Estimated by a model fitted to DFT

formula & space group & case & method & remark & result \\
\hline
c-In2O3 & - & complex of Zn in place of one In atom and a Cl interstitial & ML-HSE06 & - & binding energy of the pair in charge state +2 0.3 eV \\
4H-SiC & - & Cl on C's site next to F on C's site & ML-estimated HSE06 & shallow levels aren't counted & E(0/-1) − E_VBM 2.91 eV \\
molybdenite (MoS2) & P63/mmc & nearest-neighbour configuration of Mn on the Mo sublattice and substitutional Zr on the Mo site & estimated HSE06 & - & stabilization energy of the pair in Mn_Mo(+1) + Zr_Mo(-2) → Mn_Mo–Zr_Mo(-1) 0.85 eV \\
MgO & Fm-3m & Ni_i defect paired with an extra F atom between lattice sites at nearest-neighbour distance & ML-HSE06 & - & association energy for F_i(-1) + Ni_i(+2) → F_i–Ni_i(+1) 1.33 eV \\
β-Si3N4 & P63/m & Mg at a site normally held by Si and S occupying one N site on neighbouring sites & estimated HSE06 & shallow levels aren't counted & transition level above valence band (-1/-3) 5.66 eV \\
zinc-blende GaAs & F-43m & Sr-on-Ga substitution next to Li at an interstitial site & surrogate HSE06 & - & neutral-state association energy 1.74 eV \\
zinc-blende ZnSe & - & substitutional Ag on the Zn sublattice paired with Al in place of one Zn atom & ML-predicted HSE06 & - & binding energy (positive if they attract) (Fermi level at the valence band's top) 0.15 eV \\
wurtzite AlN & P63mc & complex of an As atom occupying a N site and Mn on the Al site & ML-estimated HSE06 & - & equilibrium binding energy at the conduction band's bottom 0.32 eV \\
Si & Fd-3m & vanadium migration by the interstitial mechanism, diamond-cubic, charge +1 & surrogate r2SCAN & - & migration barrier 1.29 eV \\
θ-Al2O3 & C2/m & Fe-on-Al substitution with a vacancy left by a missing Al atom as its nearest neighbour & ML-predicted HSE06 & - & binding energy (attraction positive) for Fe_Al(0) + v_Al(-2) → Fe_Al–v_Al(-2) 0.46 eV \\
zinc-blende SiGe & F-43m & Ag_Si-C_Si pair, an ordered alloy & estimated HSE06 & - & binding energy of the pair in charge state 0 0.34 eV \\
zinc-blende GaP & - & first-neighbour pair formed by a single Se atom replacing P and the Ga_i defect & surrogate HSE06 & - & binding energy associated with Se_P(+1) + Ga_i(+3) → Se_P–Ga_i(+4) -1.53 eV \\